Output of a DFT surrogate (not simulated directly)

LuLa4N4 (C2/m, no. 12) by ML-r2SCAN => Drude plasma frequency 2.95 eV
Hf5C3Te (P-62m, no. 189) by ML-r2SCAN => Drude plasma frequency 3.16 eV
Sc2Si10Sn3Bi5 (R-3m, no. 166) by ML-r2SCAN => Drude plasma frequency 2.44 eV
Sc2MnPd9 (P4/mmm) by ML-r2SCAN => Drude plasma frequency 3.94 eV
CrYPrC3 (Pbam, no. 55) by ML-r2SCAN => Drude plasma frequency 2.17 eV
CuRh3O6 (Cmmm) by ML-r2SCAN => Drude plasma frequency 2.10 eV
Cu10CaY (Pmmm, no. 47) by ML-r2SCAN => Drude plasma frequency 5.42 eV
Pt6Zn4Al3Mn2Tb5 (Cmmm, no. 65) by ML-r2SCAN => Drude plasma frequency 2.47 eV
Ga3Ru4Zn2 (C2/m, no. 12) by ML-r2SCAN => Drude plasma frequency 3.48 eV
Sn5Pt5Zr4Sc (R3m, no. 160) by ML-r2SCAN => Drude plasma frequency 1.76 eV
NiCu7Al6 (R-3m) by ML-r2SCAN => Drude plasma frequency 6.59 eV
NiRu2Mg (P4/mmm, no. 123) by ML-r2SCAN => Drude plasma frequency 5.33 eV
Ir4MgSi6 (I-42m, no. 121) by ML-r2SCAN => Drude plasma frequency 3.12 eV
Co3VSi4 (R3, no. 146) by ML-r2SCAN => Drude plasma frequency 0.87 eV
Ir3MgB4 (Cmcm, no. 63) by ML-r2SCAN => Drude plasma frequency 3.38 eV
WSc2B6 (P6/mmm, no. 191) by ML-r2SCAN => Drude plasma frequency 3.89 eV
PaCe3Rb4S8 (Pmm2, no. 25) by ML-r2SCAN+rVV10 => Drude plasma frequency 0.69 eV
Sc2ZnNi3 (R-3m) by ML-r2SCAN => Drude plasma frequency 4.33 eV
Co2InAsS (I4mm, no. 107) by ML-r2SCAN => Drude plasma frequency 3.03 eV
Ga2Cs3Ca2 (Cmcm, no. 63) by ML-r2SCAN => Drude plasma frequency 1.73 eV
Fe5V5Si6 (Amm2, no. 38) by ML-r2SCAN => Drude plasma frequency 1.51 eV
PtMn3 (I4/mmm, no. 139) by ML-r2SCAN => Drude plasma frequency 3.62 eV
Sn8Bi3Sb9 (P-43m) by ML-r2SCAN+rVV10 => Drude plasma frequency 2.21 eV
Cr7N (P4/mmm, no. 123) by ML-r2SCAN => Drude plasma frequency 2.25 eV